Learned estimates of DFT results

| formula | functional | remark | n-type Schottky barrier height [eV] |
|---|---|---|---|
| rhombohedral InSe (0001) covered by trigonal Ti6O (10-10) | ML-r²SCAN+rVV10 with HSE06 band edges | this method failed a lab check | 0.70 |
| Pm-3n Nb3Au(100) on Ia-3 Dy2O3(110) | ML-r²SCAN+rVV10 with HSE06 band edges | this method failed a lab check; 4f levels left out | 1.21 |
| tetragonal CdSiAs2 (101) covered by hexagonal V2AlC (10-10) | ML-r²SCAN+rVV10 with HSE06 band edges | this method failed a lab check | 0.78 |
| Pm-3m BaMoO3(111) on R-3m KNdTe2(10-14) | ML-r²SCAN+rVV10 with HSE06 band edges | this method failed a lab check; 4f levels left out | 0.41 |
| rhombohedral BaSnF6 (11-20) covered by D022 NbGa3 (112) | ML-r²SCAN+rVV10 with HSE06 band edges | this method failed a lab check | 1.00 |
| hexagonal MnTe (0001) covered by 1T'-MoTe2 (001) | ML-r²SCAN+rVV10 with HSE06 band edges | this method failed a lab check | 0.46 |
| half-Heusler YNiSb (110) covered by fcc Pt (110) | ML-r²SCAN+rVV10 with HSE06 band edges | this method failed a lab check | 0.25 |
| hexagonal GaN (10-10) covered by cubic VH2 (110) | ML-r²SCAN+rVV10 with HSE06 band edges | this method failed a lab check | 1.02 |